Estimates for ideal, clean interfaces

ML-r²SCAN+rVV10 run on AgMg(110)/polar orthorhombic hafnia-type HfO₂(210) (remark: this method failed a lab check: a work of adhesion's change between two substrates) finished: work of separation = 1.32 J/m²
ML-r²SCAN+rVV10 run on CuAu(101)/B-terminated TiB₂(0001) (remark: this method has passed no lab check, and failed one on pairs that react) finished: work of separation = 3.31 J/m²
ML-r²SCAN+rVV10 run on Fm-3m LaTe(100) on I4/m Nb5Se4(100) finished: work of separation = 0.51 J/m²
ML-r²SCAN+rVV10 run on hexagonal Ru₇B₃(101̄0) on top of orthorhombic Ni₂Si(100) finished: work of separation = 4.36 J/m²
ML-r²SCAN+rVV10 run on Fm-3m Pd(111) on Ia-3 Sc2O3(100) (remark: this method failed a lab check: work of separation) finished: work of separation = 1.4 J/m²
ML-r²SCAN+rVV10 run on hexagonal SrAg₅(112̄1) on top of orthorhombic SnWO₄(010) (remark: this method failed a lab check: work of separation) finished: work of separation = 1.27 J/m²
ML-r²SCAN+rVV10 run on R-3m KNdS2(10-14) on I-42m Cu2CdSiTe4(001) finished: work of separation = 0.59 J/m²
ML-r²SCAN+rVV10 run on face-centered cubic Pt(111) on top of orthorhombic PtGe₂(110) finished: work of separation = 3.26 J/m²
ML-r²SCAN+rVV10 run on hexagonal TaS₂(0001) on top of hexagonal ZnO(0001)B (remark: this method failed a lab check: work of separation) finished: work of separation = 0.77 J/m²
ML-r²SCAN+rVV10 run on hexagonal Ti₂GaC(0001) on top of rhombohedral SbI₃(011̄2) (remark: this method failed a lab check: work of separation) finished: work of separation = 2.75 J/m²
ML-r²SCAN+rVV10 run on Fddd TiSi2(111) on I4/mmm KrF2(101) (remark: this method failed a lab check: work of separation) finished: work of separation = 3.69 J/m²
ML-r²SCAN+rVV10 run on MAX-phase Zr₂InN(0001) on top of cubic NaF(100) (remark: this method failed a lab check: work of separation) finished: work of separation = 0.29 J/m²
ML-r²SCAN+rVV10 run on hexagonal Ru(0001) on top of cubic Co₂MnGa(110) finished: work of separation = 4.93 J/m²
ML-r²SCAN+rVV10 run on TaN(112̄0) [P6̄m2] on top of cubic CoSi₂(110) finished: work of separation = 3.25 J/m²
ML-r²SCAN+rVV10 run on perovskite Ti₃AlN(100) on top of cubic LaB₆(111) finished: work of separation = 2.15 J/m²
ML-r²SCAN+rVV10 run on Co(0001)/CaMoO₄(112) (remark: this method failed a lab check: a work of adhesion's change between two substrates) finished: work of separation = 0.87 J/m²